# Values estimated by a neural network for possibly hypothetical materials (not first-principles results)

ML-r2SCAN+rVV10 and r2SCAN gives InAgSiSe$_{4}$ (I$\bar{4}$, No. 82) a maximum longitudinal piezoelectric strain coefficient of 5.5 pC/N. ML-r2SCAN meta-GGA predicts that Ag$_{3}$VLi$_{4}$GeS$_{8}$ (P2$_{1}$2$_{1}$2$_{1}$, No. 19) has a maximum longitudinal piezoelectric strain coefficient of 4.3 pC/N. ML-r2SCAN meta-GGA predicts that Zn3ScRhO6 (R3m) has a maximum longitudinal piezoelectric strain coefficient of 2.0 pC/N. ML-r2SCAN+U and HSE06 predicts that V$_{5}$P$_{5}$O$_{18}$ (C2, No. 5) has a maximum longitudinal piezoelectric strain coefficient of 1.8 pC/N.